tetragonal CoZrSc4 (P4/mmm, no. 123) by ML-r²SCAN => plasma frequency 2.90 eV